- a-Si0.65Al0.35O1.09N0.49: ML-r2SCAN+rVV10 (remark: a learned potential made the glass) formation energy -2.37 eV atom⁻¹
- Fm-3m Cu(111) on F-43m BeS(100), fit 2: ML-r2SCAN+rVV10 with HSE06 band edges (remark: this method failed a lab check) n-type SBH 1.94 eV
- amorphous Ge29In28Ga25Sn18 oxide: ML-r2SCAN+rVV10 (remark: a learned potential made the glass) gravimetric density 5.74 g/cm^3
- GaNbF6 (P312, no. 149), (11-22) slab, from the bulk band edges: ML-HSE IP 8.17 eV
- CsBeCrS3 (Cmcm, no. 63), at a temperature of 300 K: ML-r²SCAN isotope-pure lattice thermal conductivity (LTC) 5.9 W/(m K)
- K2CaSnO4 (I-4): ML-HSE predicted band gap Eg 4.26 eV
- LaScNb2O2N4 (Pmc21, no. 26), (110) slab: ML-r²SCAN IP 5.16 eV
- CoSn2 deposited on Ge (110): ML-r²SCAN interface energy 0.66 J m⁻²
- Np(PO4)F2 (Pmmn, no. 59), (110) slab, from the bulk band edges: ML-HSE IP 9.22 eV
- amorphous Si30Sb65Ti5: ML-r2SCAN+rVV10 (remark: a learned potential made the glass) formation energy 0.15 eV atom⁻¹
- Al4SiTe4 (I-4, no. 82): ML-HSEsol high-frequency dielectric constant 8.1
- La solute in Ru at 800 K: ML-r²SCAN segregation free energy at grain boundaries (ΔF_seg) -1.59 eV